Estimates for ideal, clean interfaces

Q: What does ML-predicted r²SCAN+rVV10 give for Cr(110)/Re-terminated rhenium diboride-structured ReB2(0001) (remark: this method has passed no lab check, and failed one on pairs that react)?
A: The interfacial cleavage energy is 5.43 J/m².

Task: estimate the ML-predicted r²SCAN+rVV10 result for Cu(100) (Fm-3m) on LaNi2(100) (Fd-3m).
Answer: work of separation (WoS) 3.29 J/m²

Task: estimate the ML-predicted r²SCAN+rVV10 result for P-3m1 Pr2O3(0001) on R-3m Ba2PCl(10-14).
Answer: work of separation (WoS) 0.79 J/m²

Task: estimate the ML-predicted r²SCAN+rVV10 result for W(100) (Pm-3n) on RbBr(100) (Fm-3m) (remark: this method failed a lab check: work of separation).
Answer: work of separation (WoS) 0.9 J/m²

Task: estimate the ML-predicted r²SCAN+rVV10 result for NdCd(100) (Pm-3m) on CoB(210) (Pnma).
Answer: work of separation (WoS) 3.7 J/m²

Q: What does ML-predicted r²SCAN+rVV10 give for Ti2AlN(10-10) (P63/mmc) on SrAg5(10-10) (P6/mmm)?
A: The work of separation (WoS) is 1.53 J/m².

Task: estimate the ML-predicted r²SCAN+rVV10 result for Cmcm ZrTe5(010) on Cmcm BaZnOS(110) (remark: this method failed a lab check: work of separation).
Answer: work of separation (WoS) 0.42 J/m²

Task: estimate the ML-predicted r²SCAN+rVV10 result for Ta(111) (Im-3m) on Pd2Ge(10-10) (P-62m).
Answer: work of separation (WoS) 4.43 J/m²

Q: What does ML-predicted r²SCAN+rVV10 give for Pm-3m Ni3Si(110) on I4/mcm Mo5Si3(110)?
A: The work of separation (WoS) is 5.22 J/m².

Q: What does ML-predicted r²SCAN+rVV10 give for LiPd(10-10) (P-6m2) on Ni3S2(10-11) (R32)?
A: The work of separation (WoS) is 2.28 J/m².

Q: What does ML-predicted r²SCAN+rVV10 give for PtGe2(110) (Pnnm) on SrMg2Bi2(0001) (P-3m1) (remark: this method failed a lab check: work of separation)?
A: The work of separation (WoS) is 0.97 J/m².

Q: What does ML-predicted r²SCAN+rVV10 give for Zr5Te4(110) (I4/m) on ScAs(100) (Fm-3m)?
A: The work of separation (WoS) is 1.03 J/m².

Task: estimate the ML-predicted r²SCAN+rVV10 result for V2B3(111) (Cmcm) on BaBr2(001) (Pnma) (remark: this method failed a lab check: work of separation).
Answer: work of separation (WoS) 0.69 J/m²

Task: estimate the ML-predicted r²SCAN+rVV10 result for V3B4(001) (Immm) on InP(110) (F-43m) (remark: this method failed a lab check: work of separation).
Answer: work of separation (WoS) 2.74 J/m²

Task: estimate the ML-predicted r²SCAN+rVV10 result for P212121 As2O5(100) on Pnnm FeAs2(101).
Answer: work of separation (WoS) 1.78 J/m²

Q: What does ML-predicted r²SCAN+rVV10 give for RuAl(100) (Pm-3m) on NbAs(101) (I41md)?
A: The work of separation (WoS) is 4.89 J/m².